Estimates, from a fitted model

For each compound: ML-estimated heat of formation [eV/atom]; ML-estimated mean atomic volume [Å³ per atom]
K3V5S14 is -1.01 22.4
Pt2Si0.4Ge0.6 is -0.50 15.56
Hg4Ge2PBr6N5 is -0.27 23.9
Ge0.2Sn0.8O2 [P4_2/mnm] is -1.97 11.27
GdCrTe3 is -0.98 27.2
Ca2Ga4Sn3Se11 is -0.89 26.3
Lu2MoO6 is -3.10 12.31
O13P2W4 is -2.18 12.06
ScTe3 [Cmcm] is -0.87 28.2
Ca3MoO6 is -2.94 12.91
K3GaH6 is -0.27 16.67
FeBrO is -1.25 18.41
PrTi2 is -0.01 22.7
Mg2O3 is -2.47 9.57
YI3O12 is -0.76 14.81
Sr3O4 is -2.72 16.31